ML-HSE06 gives HfF₄ (P2₁/c, no. 14) an estimated band gap of 8.55 eV.
ML-r2SCAN gives the (102) facet of CaCd₄Si₃ (P4/mmm, no. 123) a work function of 4.09 eV.
ML-r2SCAN+rVV10 gives Ca₄MnTe₅ (I4/mmm, no. 139) (remark: without LO-TO splitting) a top optical phonon of 207 cm⁻¹.
ML-r2SCAN with HSE06 band edges predicts that TiNi/β-Ga₂O₃(001) (remark: this method failed a lab check) has an electron barrier of -0.07 eV.
ML-r2SCAN+rVV10 with HSE06 band edges predicts that the tetragonal Si₃Ge(112) [diamond structure (110)]/orthorhombic Pb₂OClF(001) heterointerface has a valence offset (film less substrate) of 2.52 eV.
an ML model of a learned potential gives amorphous Al45Mg30Si25 oxide a density of 2.71 g/cm³.
ML-r2SCAN+U gives Rb₃V₂CuPdF₁₃ (P1, no. 1) (at a temperature of 300 K) an isotopically pure lattice thermal conductivity of 0.71 W/(m K).
ML-r2SCAN+D3 predicts that non-crystalline Te₀.₈₆Sb₀.₁₄ (remark: a learned potential made the glass) has a formation energy of 0.07 eV/atom.
ML-r2SCAN predicts that the crystalline W₃Ta/Al₂O₃ interface (remark: a learned potential made the glass) has a unrelaxed work of separation of 2.79 J/m².
ML-r2SCAN with HSE06 band edges predicts that Lu₃Si₅/6H-SiC(000-1) (remark: this method failed a lab check) has an electron barrier of 1.49 eV.
ML-r2SCAN gives Mg₅Pd₃Zn (P6₃/mcm, no. 193) a shear modulus of 27.2 GPa.
ML-r2SCAN gives BaLa₂(SeO₆)(O₂) (P-1, no. 2) a mean electron mass of 0.96 electron masses.
ML-r2SCAN predicts that the CdNi/ZrO₂ interface (remark: a learned potential made the glass) has a unrelaxed work of separation of 0.67 J/m².
ML-HSE06 predicts that NaAlSiAs2 (P63mc) has an estimated band gap of 1.24 eV.
ML-r2SCAN+rVV10 gives the (100) surface of SiAs4Se8 (C2) an ionization potential of 5.46 eV.
ML-r2SCAN+rVV10 predicts that Mg₂TeO (Cm, no. 8) has a bulk modulus of 55 GPa.
ML-BEEF-vdW, on RPBE's structures predicts that the (111) facet of CrN₇ (Fm-3m, no. 225) has an adsorption energy of OH by BEEF-vdW of 0.19 eV.
ML-r2SCAN+rVV10 gives the (11-20) surface of Hg4KBiAs4 (P-3) a work function of 4.13 eV.
ML-r2SCAN+rVV10 predicts that the Rh(111)–1L-WSi₂N₄ interface has a unrelaxed work of separation of 0.54 J/m².
ML-r2SCAN+rVV10 predicts that Li₈TeCl₆ (Fm-3m, no. 225) has an energy of formation of -1.86 eV per atom.
ML-r2SCAN gives NH₄Ga₄F₁₂ (I-43m, no. 217) an energy of formation of -2.19 eV per atom.
ML-r2SCAN+rVV10 with HSE06 band edges predicts that a B antisite on the Al site in Ag₂BAlTe₄ (I-4, no. 82) (growth conditions giving the lowest defect formation energy) (remark: further charges may be stable) has a formation energy with Fermi level in mid gap of 0.61 eV.
ML-HSE06 predicts that NiSi₆₄ (R-3m, no. 166) has an estimated band gap of 0.80 eV.
ML-r2SCAN+rVV10 predicts that wadeite-type Rb₂SnSi₃O₉ has a mean electron mass of 0.50 electron masses.
ML-HSEsol gives Cu₂Ga₂Te₃S (C2, no. 5) an electronic permittivity of 9.1.
ML-r2SCAN+rVV10 gives a two-layer Zr₂SiAsTe₂ slab (remark: this method failed a lab check) a work of separation of 0.412 J/m².
ML-r2SCAN gives Sr₄Zn₃F₁₄ (Pbcn, no. 60) a bulk modulus of 72 GPa.
ML-r2SCAN+D4 predicts that the (0001) facet of Bi₂Te₂S (R-3m, no. 166) has an ionization potential of 5.51 eV.
an ML model of a dielectric-dependent hybrid+SOC predicts that the β-Al₀.₅In₀.₂₅Ga₁.₂₅O₃/β-Al₁.₂₅In₀.₂₅Ga₀.₅O₃ interface grown on β-Al₀.₅In₀.₂₅Ga₁.₂₅O₃(−201) (remark: this method failed a lab check) has a hole barrier from the first layer into the second of 0.29 eV.
ML-r2SCAN with HSE06 band edges predicts that MgRh/Si(111) (remark: this method failed a lab check) has an electron barrier of 0.58 eV.
ML-RPBE predicts that the (0001) surface of Ni3Ca2S2 (R-3m) has an adsorption energy of CO by RPBE of -1.21 eV.
ML-r2SCAN predicts that a dilute Mg solute in Nb (Im-3m) has a heat of solution from its element of 0.73 eV.